* NaSr2Cd2Sb3 (Pnma): ML-r2SCAN+rVV10 cohesive energy (E_coh) 2.83 eV/atom
* Rb4Bi3SbO12 (R3): ML-DFT (r2SCAN) cohesive energy (E_coh) 3.69 eV/atom
* ZnBe2Si3N6 (P-1): ML-DFT (r2SCAN) cohesive energy (E_coh) 5.48 eV/atom
* UMo26 (Im-3m): ML-DFT (r2SCAN) cohesive energy (E_coh) 5.60 eV/atom
* K14Ba7LaY5Pb28 (Pmc2_1): ML-DFT (r2SCAN) cohesive energy (E_coh) 2.86 eV/atom
* Li2Y2FeS5 (Cm): ML-DFT (r2SCAN) cohesive energy (E_coh) 4.83 eV/atom
* MgAg8In2 (C2/m): ML-DFT (r2SCAN) cohesive energy (E_coh) 2.73 eV/atom
* Sn6RhAg3 (P2_1/m): ML-DFT (r2SCAN) cohesive energy (E_coh) 3.36 eV/atom
* V7Tc7IrAu (P-43m): ML-DFT (r2SCAN) cohesive energy (E_coh) 5.75 eV/atom
* Ta3B8 (Fmmm): ML-DFT (r2SCAN) cohesive energy (E_coh) 7.21 eV/atom
* Fe3As3Ir10Pt5 (C2/m): ML-DFT (r2SCAN) cohesive energy (E_coh) 5.97 eV/atom
* Li4In4Te2Au2S9 (Cc): ML-r2SCAN+rVV10 cohesive energy (E_coh) 3.51 eV/atom
* Sc4MgB4ON2 (R3m): ML-DFT (r2SCAN) cohesive energy (E_coh) 6.14 eV/atom
* BiHgN (C2/m): ML-r2SCAN+rVV10 cohesive energy (E_coh) 2.69 eV/atom
* TiNiRhCu (Pmmm): ML-DFT (r2SCAN) cohesive energy (E_coh) 5.13 eV/atom
* K2C2S7 (C2/c): ML-DFT (r2SCAN) cohesive energy (E_coh) 3.80 eV/atom
* K2BaPbF6 (P2_1/c): ML-DFT (r2SCAN) cohesive energy (E_coh) 4.30 eV/atom
* Cd7In23O40 (C2/m): ML-r2SCAN+rVV10 cohesive energy (E_coh) 4.35 eV/atom
* K3Ba2UTe6 (C2/m): ML-r2SCAN+rVV10 cohesive energy (E_coh) 3.83 eV/atom
* Be5B4Br2N6 (R-3m): ML-DFT (r2SCAN) cohesive energy (E_coh) 5.59 eV/atom
* Zn8Ni3CdSb3Te6 (P3m1): ML-DFT (r2SCAN) cohesive energy (E_coh) 2.61 eV/atom
* Rh4AsP (R-3m): ML-DFT (r2SCAN) cohesive energy (E_coh) 5.29 eV/atom
* CaGeS4 (P21/c): ML-DFT (r2SCAN) cohesive energy (E_coh) 3.95 eV/atom
* Y4MoIr3 (I4/mmm): ML-DFT (r2SCAN) cohesive energy (E_coh) 6.06 eV/atom
* CeAg2UO2W2 (P4mm): ML-DFT (r2SCAN) cohesive energy (E_coh) 5.86 eV/atom
* ScCo3In2 (P-3m1): ML-DFT (r2SCAN) cohesive energy (E_coh) 3.93 eV/atom
* La2Pd2Se5 (Imma): ML-r2SCAN+rVV10 cohesive energy (E_coh) 4.82 eV/atom
* Ba2Pt4CoAs3 (P-4m2): ML-DFT (r2SCAN) cohesive energy (E_coh) 4.73 eV/atom
* Ti3Nb12V3Ir2Rh2 (Pmmm): ML-DFT (r2SCAN) cohesive energy (E_coh) 6.28 eV/atom
* La2Pd2S5 (C2/m): ML-r2SCAN+rVV10 cohesive energy (E_coh) 5.17 eV/atom
* PtAuGaSi (Pmn2_1): ML-DFT (r2SCAN) cohesive energy (E_coh) 4.56 eV/atom
* Ti15Cu4Ge16Mo5 (P4/mmm): ML-DFT (r2SCAN) cohesive energy (E_coh) 4.92 eV/atom